Machine-learning estimates, not calculations

| Formula | Method | Remark | Ideal work of separation [J/m2] |
|---|---|---|---|
| GaN (100) (F4̄3m)/BaHCl (001) (P4/nmm) junction | ML-predicted r2SCAN+rVV10 | - | 1.36 |
| VB (111) (Cmcm)/SrHBr (001) (P4/nmm) junction | ML-predicted r2SCAN+rVV10 | this method failed a lab check: work of separation | 0.43 |
| P6/mmm CoSn(20-21) on P6/mmm TaB2(0001) | ML-predicted r2SCAN+rVV10 | - | 3.94 |
| BaSnF₆ (112̄0) (R3̄)/LuNbO₄ (221̄) (C2/c) junction | ML-predicted r2SCAN+rVV10 | - | 1.12 |